1. Mg5Nb2Zn8Cu5 (No. 123): ML-DFT-r2SCAN elastic constant (C44) 73.3 GPa
2. C9H12BrN (No. 2): ML-r2SCAN+rVV10 elastic constant (C44) 5.4 GPa
3. Sr3Au2Al4 (C2/m): ML-DFT-r2SCAN elastic constant (C44) 28.1 GPa
4. Co3Ni8Ge12Ru (P63mc): ML-DFT-r2SCAN elastic constant (C44) 81.8 GPa
5. V2Cr4GaSb2S12 (Imm2): ML-DFT-r2SCAN elastic constant (C44) 36.7 GPa
6. ScMnP (Imma): ML-DFT-r2SCAN elastic constant (C44) 91.5 GPa
7. Mg5Te4Se (P3m1): ML-r2SCAN+rVV10 and r2SCAN elastic constant (C44) 11.6 GPa
8. Hf2SiN (No. 99): ML-DFT-r2SCAN elastic constant (C44) 104.6 GPa
9. V2CrPt (P4/mmm): ML-DFT-r2SCAN elastic constant (C44) 104.3 GPa
10. Ca2PdNiN (No. 8): ML-DFT-r2SCAN elastic constant (C44) 32.3 GPa
11. GaWNO6 (No. 7): ML-r2SCAN+U and HSE06 elastic constant (C44) 58.4 GPa
12. PrHP4O12 (P-1): ML-DFT-r2SCAN elastic constant (C44) 28.5 GPa
13. ordered LaIr2Si0.5Ge1.5 (No. 115): ML-DFT-r2SCAN elastic constant (C44) 69.8 GPa
14. BaCuHgF6 (No. 5): ML-DFT-r2SCAN elastic constant (C44) 17.3 GPa
15. CoTi4Se8 (No. 12): ML-DFT-r2SCAN elastic constant (C44) 41.0 GPa
16. Ni2MnS3F2 (No. 62): ML-DFT-r2SCAN elastic constant (C44) 31.1 GPa
17. AgSiS4 (No. 2): ML-r2SCAN+rVV10 elastic constant (C44) 8.2 GPa
18. Os2TaSi (Fm-3m): ML-DFT-r2SCAN elastic constant (C44) 107.4 GPa
19. WRh4Zn3 (No. 123): ML-DFT-r2SCAN elastic constant (C44) 119.6 GPa
20. Sc3BiTe (No. 129): ML-DFT-r2SCAN elastic constant (C44) 33.0 GPa
21. U2Pd2In (P4/mbm): ML-DFT-r2SCAN elastic constant (C44) 40.4 GPa
22. AgGaTeSe (No. 24): ML-r2SCAN+rVV10 and r2SCAN elastic constant (C44) 19.4 GPa
23. UEr3 (Pm-3m): ML-DFT-r2SCAN elastic constant (C44) 46.3 GPa
24. Ca2AgZn (No. 123): ML-DFT-r2SCAN elastic constant (C44) 23.0 GPa